Machine-learning estimates, not calculations

ML-HSE06 hybrid DFT gives F on C's site next to Mg on Si's site in 4H-SiC (space group P63mc) (remark: shallow levels aren't counted) a (+/0) level relative to the valence band maximum of 1.83 eV. estimated HSE06 hybrid DFT predicts that Cl on O's site next to Sr on Al's site in alpha-Al2O3 (space group R-3c) has a binding energy of the complex for (Cl_O–Sr_Al)[2-] from Cl_O[-] + Sr_Al[-] (positive = bound) of 0.49 eV. surrogate HSE06 hybrid DFT gives a tin–selenium defect pair (Sn_Ga–Se_N) in wurtzite GaN (space group P63mc, #186) a binding energy of the complex for neutral pair from neutral constituents (positive = bound) of -0.79 eV. ML-predicted HSE06 hybrid DFT predicts that a selenium–sulfur defect pair (Se_N–S_N) in wurtzite AlN (remark: shallow levels aren't counted) has a (+/0) level relative to the valence band maximum of 5.08 eV. surrogate HSE06 hybrid DFT gives migration of the sulfur interstitial in Al1 La1 O3 (space group R-3c, #167) (rhombohedral, q=0) a migration barrier of 1.3 eV. ML-predicted HSE06 hybrid DFT gives a tantalum–sulfur defect pair (Ta_Hf–S_O) in Hf1 O2 (space group Pca21, #29) (remark: shallow levels aren't counted) a (7+/5+) level's depth below the conduction band minimum of 5.33 eV. estimated HSE06 hybrid DFT predicts that La on Si's site next to S on O's site in HfSiO4 (space group I41/amd) has a binding energy of the complex for (La_Si–S_O)[-] from La_Si[-] + S_O[0] (positive = bound) of 0.55 eV. ML-HSE06 hybrid DFT predicts that P on O's site next to interstitial C in wurtzite BeO (space group P63mc) has a binding energy of the complex for (P_O–C_i)[5+] from P_O[+] + C_i[4+] (positive = bound) of -0.36 eV. ML-estimated r2SCAN meta-GGA gives migration of the antimony interstitial in Si (space group Fd-3m, #227) (diamond-cubic, q=-1) a migration barrier of 0.81 eV. estimated HSE06 hybrid DFT gives C on Zr's site next to Ta on Hf's site in HfZrO4 (space group Pc) (an ordered alloy) a binding energy of the complex for (C_Zr–Ta_Hf)[3+] from C_Zr[2+] + Ta_Hf[+] (positive = bound) of 0.32 eV. ML-estimated HSE06 hybrid DFT predicts that a sodium–germanium defect pair (Na_Zr–Ge_Zr) in monoclinic ZrO2 (space group P21/c, #14) has a binding energy of the complex for Fermi level at the host's own trapped hole's level (positive = bound) of -0.08 eV. ML-predicted HSE06 hybrid DFT predicts that a manganese–fluorine defect pair (Mn_i–F_O) in B4 ZnO has a binding energy of the complex for neutral pair from neutral constituents (positive = bound) of 0.11 eV.